{"compound": "(010)-oriented ZrTi3N3 surface", "space_group": "Cm", "method": "ML-PBEsol", "work function [eV]": 3.1}
{"compound": "Nb2Ge", "space_group": "Pnma", "system": "(101) surface", "method": "ML-r²SCAN", "work function [eV]": 4.1}
{"compound": "(110)-oriented Fe3Pt2 surface", "space_group": "Immm", "method": "ML-r²SCAN", "work function [eV]": 4.8}
{"compound": "CaRhSb", "space_group": "Pnma", "system": "(101) surface", "method": "ML-r2SCAN+rVV10", "work function [eV]": 3.0}
{"compound": "(100)-oriented Sc4V6Si5 surface", "space_group": "I-4m2", "method": "ML-r²SCAN", "work function [eV]": 3.8}
{"compound": "(10-10)-oriented Mn3Pd surface", "space_group": "P6_3/mmc", "method": "ML-r²SCAN", "work function [eV]": 4.3}
{"compound": "(112)-oriented V4Mo3Fe surface", "space_group": "P4/mmm", "method": "ML-r²SCAN", "work function [eV]": 4.5}
{"compound": "(001)-oriented ZrTi2Pd4As4 surface", "space_group": "Pm", "method": "ML-r²SCAN", "work function [eV]": 4.6}